Estimates from a network trained on simulations for possibly hypothetical materials.

| Crystal | Space group | Case | Theory | Total energy change on exchanging the positions of two nearby atoms [eV] |
|---|---|---|---|---|
| Zr2Si3 | Pmma, orthorhombic | Zr–Si antisite pair, charge: 0 | ML-r²SCAN | 3.51 |
| Ni2Hg4PoGeTe8 | Amm2, orthorhombic | Ge–Ni antisite pair, charge: 0 | ML-r²SCAN+rVV10 | 0.97 |
| Sr9Li3Nd2Nb3Os2O26 | P31c, trigonal | Sr–Li antisite pair, charge: 0 | ML-r²SCAN | 1.43 |
| Ta8Nb12V5Mo5 | P-3m1, trigonal | Mo–Nb antisite pair, charge: 0 | ML-r²SCAN | -0.29 |
| Mg21Al40 | P31m, trigonal | Al–Mg antisite pair, charge: 0 | ML-r²SCAN | -0.01 |
| La3BiO3 | Pnnm, orthorhombic | La–Bi antisite pair, charge: 0 | ML-r²SCAN | 7.54 |
| C7H6N2O3 | Cmme, orthorhombic | H–O antisite pair, charge: 0 | ML-r²SCAN | 1.78 |
| Sr6MgAl | I4/mmm, tetragonal | Al–Mg antisite pair, charge: 0 | ML-r²SCAN | 0.02 |
| MgCO3 | R3c, rhombohedral | C–Mg antisite pair, charge: 0 | ML-r²SCAN | 5.89 |
| HfZr3O8 | I-42m | Hf and Zr on each other's sites, charge: 0 | ML-r²SCAN | 0.01 |
| BeAl6HgSe9O2 | I-42d, tetragonal | Be–Hg antisite pair, charge: 0 | ML-r²SCAN+rVV10 | 0.32 |
| Cr19Mg8N7 | Fm-3m, cubic | Cr–Mg antisite pair, charge: 0 | ML-r²SCAN | 1.01 |
| Lu2SiO5 | C2/c, monoclinic | Lu–Si antisite pair, charge: 0 | ML-r²SCAN | 4.75 |
| CaZnSe2 | Pnma, orthorhombic | Zn–Ca antisite pair, charge: 0 | ML-r²SCAN+rVV10 | 1.40 |
| Tm26ZnIr2S37 | P-42m, tetragonal | Zn–Ir antisite pair, charge: 0 | ML-r²SCAN | 0.76 |
| Rb2NiO2 | Pbcn, orthorhombic | Ni–Rb antisite pair, charge: 0 | ML-r²SCAN | 3.02 |
| BaIn | Pm-3m, cubic | In–Ba antisite pair, charge: 0 | ML-r²SCAN | 1.96 |
| Ba2Bi2O7 | Imma, orthorhombic | Bi–Ba antisite pair, charge: 0 | ML-r²SCAN | 3.20 |
| Li2FeTi3O8 | R3m, rhombohedral | Ti–Fe antisite pair, charge: 0 | ML-r²SCAN+U | 0.04 |
| Mg6AlO8 | Fm-3m, cubic | Al–Mg antisite pair, charge: 0 | ML-r²SCAN | 0.90 |
| K5Ba2Te3 | R3m, rhombohedral | K–Ba antisite pair, charge: 0 | ML-r²SCAN | -0.10 |
| SrInSbTe4Ir2 | P63/mmc, hexagonal | Ir–In antisite pair, charge: 0 | ML-r²SCAN | 2.53 |
| Rh3Si | I4/m | Rh and Si on each other's sites, charge: 0 | ML-r²SCAN | 1.71 |
| Sm4AlSnGe3Au3 | Pnma | Al and Sm on each other's sites, charge: 0 | ML-r²SCAN | 2.26 |
| Mn3RhC | Pm-3m, cubic | Mn–Rh antisite pair, charge: 0 | ML-r²SCAN | 1.21 |
| HgMg2Se3 | Fdd2, orthorhombic | Hg–Mg antisite pair, charge: 0 | ML-r²SCAN | 0.04 |
| Pd4Al3Ge | R3 | Pd and Al on each other's sites, charge: 0 | ML-r²SCAN | 1.71 |
| TiPt2 | Cmcm | Pt and Ti on each other's sites, charge: 0 | ML-r²SCAN | 1.80 |
| Mg3In | Pmmn | Mg and In on each other's sites, charge: 0 | ML-r²SCAN | 0.61 |
| Al4CuTc3Ni8 | P31m | Cu and Ni on each other's sites, charge: 0 | ML-r²SCAN | -0.29 |
| La6P2Te3S | C2/m, monoclinic | S–Te antisite pair, charge: 0 | ML-r²SCAN+rVV10 | 0.18 |
| TlNiIr | Cmcm, orthorhombic | Ir–Tl antisite pair, charge: 0 | ML-r²SCAN | 1.75 |